an ML model of the study of a defect (r2SCAN, against HSE06's band edges) gives vanadium incorporated on the boron sublattice in B4O7Zn (space group C2/m, No. 12) (remark: further charges may be stable) a defect's formation energy in mid-gap, under the growth that favours it of 1.57 eV.
ML-r²SCAN gives Ca2MgO3 (space group P-3m1) a static permittivity of 13.9.